Crystal, Theory, Remark, Threshold voltage shift ΔVth [V]
amorphous SiO2/HfO2 gate stack with 50% In–50% Tl oxide dipole layer, ML-DFT-r2SCAN, a learned potential made the glass; this method failed a lab check; the HfO2 is largely crystalline, -0.779
amorphous SiO2/HfO2 gate stack with 75% Mg–25% Gd oxide dipole layer, ML-DFT-r2SCAN, a learned potential made the glass; this method failed a lab check; the HfO2 is largely crystalline, -0.375
amorphous SiO2/HfO2 gate stack with 50% B–50% Pr oxide dipole layer, ML-DFT-r2SCAN, a learned potential made the glass; this method failed a lab check; the HfO2 is largely crystalline, -0.423
amorphous SiO2/HfO2 gate stack with 75% Po–25% Ca oxide dipole layer, ML-DFT-r2SCAN, a learned potential made the glass; this method failed a lab check; the HfO2 is largely crystalline, -0.871